Machine-learning estimates, not calculations

When Mn_int(+3) in Al2O3 (space group C2/m) (θ-phase) is calculated with surrogate HSE06, the migration barrier is 0.96 eV.